Machine-learning estimates, not calculations

cuprite Cu2O, extra, interstitial Ni atom beside a vacancy on the O site | ML-estimated HSE06 | pair binding energy (v_O(0) + Ni_i(+1) → v_O–Ni_i(+1)): 0.54 eV
tetragonal ZrO2, interstitial C atom [-2] | ML-predicted r2SCAN | migration barrier: 1.51 eV
wurtzite ZnO, extra, interstitial Zn atom beside F on the O site | ML-predicted HSE06 (remark: shallow levels aren't counted) | transition level above valence band (+3/+1): 2.13 eV
rock-salt ZrN, In on the N site paired with a N vacancy | estimated r2SCAN | migration barrier: 4.53 eV
β-Ga2O3 (space group C2/m), zirconium in place of one gallium atom next to a sodium interstitial | ML-HSE06 | binding energy (positive if they attract) (between neutral defects): -0.34 eV
zinc-blende ZnSe, I on Se moving with a neighbouring V_Se with charge +1 | surrogate r2SCAN | migration enthalpy: 2.34 eV
wurtzite GaN (space group P63mc), V_N-Ga_i pair | estimated HSE06 (remark: shallow levels aren't counted) | position of the +3/+2 level above the VBM: 1.19 eV
CaF2 (space group Fm-3m), Ge_Ca-Cl_i complex | estimated HSE06 (remark: shallow levels aren't counted) | location of ε(+1/-1) above the valence band edge: 5.5 eV
orthorhombic Si2N2O, complex of substitutional Ca on the Si sublattice and a vacant O site | ML-estimated HSE06 | complex binding energy with E_F at the conduction band's bottom: 0.06 eV
diamond, complex of substitutional O on the C sublattice and interstitial F | ML-estimated HSE06 | binding energy when E_F lies at the valence band's top: 5.27 eV
4H-SiC, W_C substitutional defect directly beside an extra N atom between lattice sites | ML-estimated HSE06 | binding energy (attraction positive) for W_C(+1) + N_i(0) → W_C–N_i(+1): 1.8 eV
α-quartz SiO2, As on Si's site next to Be on Si's site | estimated HSE06 | E_B (neutral): 3.96 eV
Cu (space group Fm-3m), Zn_Cu bound to a nearest-neighbour Cu vacancy, fcc | surrogate r2SCAN | migration energy: 0.82 eV
β-Si3N4 (space group P63/m), Na occupying one Si site with the V_N defect as its nearest neighbour | ML-HSE06 (remark: shallow levels aren't counted) | position of the +2/0 level above the VBM: 0.9 eV
ZnS, interstitial Sn in the 0 charge state, zinc-blende | ML-estimated r2SCAN | rate-limiting migration barrier: 0.77 eV
zircon-type HfSiO4, Ag at a Si site paired with B on the Si site | ML-estimated HSE06 (remark: shallow levels aren't counted) | energy of the +1/0 transition above the valence band top: 0.6 eV
hexagonal La2O3 (space group P-3m1), complex of B in place of one La atom and W in place of one La atom | ML-estimated HSE06 (remark: shallow levels aren't counted) | thermodynamic +2/+1 level above the valence band: 2.97 eV
tetragonal SrTiO3, Te at an O site next to a Be interstitial | ML-estimated HSE06 | binding energy (positive if they attract) (Te_O(+4) + Be_i(+2) → Te_O–Be_i(+6)): -0.17 eV
TiN, Y on the N site paired with a N vacancy, rock-salt | ML-r2SCAN | migration energy: 3.62 eV
zinc-blende GaAs, Ga_As-Y_Ga pair | ML-HSE06 | association energy for Ga_As(0) + Y_Ga(0) → Ga_As–Y_Ga(0): 0.33 eV
h-BN (space group P63/mmc), Si in place of one B atom beside a N_B substitution | ML-HSE06 | reaction energy gain for N_B(+1) + Si_B(+1) → N_B–Si_B(+2): -0.76 eV
α-Al2O3, complex of As on the O site and Zr substituting for Al | ML-HSE06 | binding energy (positive if they attract) (Fermi level at the valence band's top): -1.54 eV
SnO2 (space group P42/mnm), -5 state of Sn-site Y with an adjacent Sn vacancy, rutile | ML-r2SCAN | kinetic barrier to long-range diffusion: 2.81 eV
2H-molybdenum disulfide, chlorine on the sulfur site next to a vanadium interstitial | ML-predicted hybrid DFT (HSE06) (remark: shallow levels aren't counted) | transition level above valence band (+3/+2): 0.07 eV
SiGe, ordered as zinc blende (the real alloy is random), nearest-neighbour configuration of the Ge monovacancy and one Sc atom in place of a host Ge atom | ML-HSE06 | stabilization energy of the pair in Sc_Ge(-1) + v_Ge(-2) → Sc_Ge–v_Ge(-3): 0.22 eV
monoclinic HfO2, I on O's site next to Si on Hf's site | ML-estimated HSE06 (remark: shallow levels aren't counted) | ε(+7/+5) − E_V: 0.23 eV
TiO2 (space group P42/mnm), interstitial Cl atoms, q = +3, rutile | ML-r2SCAN | energy barrier for diffusion (excluding formation): 1.18 eV
bixbyite In2O3, Cl(O) diffusing via V(O) [+1] | surrogate r2SCAN | hopping barrier for long-range diffusion: 2.69 eV
MgO (space group Fm-3m), Cl migration by the interstitial mechanism, rock-salt, charge +3 | ML-r2SCAN | migration barrier: 1.68 eV
2H-WS2 (space group P63/mmc), complex of Be at a W site and a K atom at an interstitial site | ML-predicted HSE06 | binding energy of the complex formed via Be_W(-1) + K_i(+1) → Be_W–K_i(0): 0.95 eV
WSe2 (space group P63/mmc), Sn_int carrying total charge 0, bulk 2H | surrogate r2SCAN | kinetic barrier to long-range diffusion: 1.32 eV
Hf0.5Zr0.5O2 in hafnia's polar orthorhombic form, with Hf and Zr in alternate (001) planes, nearest-neighbour configuration of a single Ti atom replacing Zr and N at an interstitial site | surrogate HSE06 | defect-pair binding energy for Ti_Zr(-2) + N_i(-1) → Ti_Zr–N_i(-3): 0.01 eV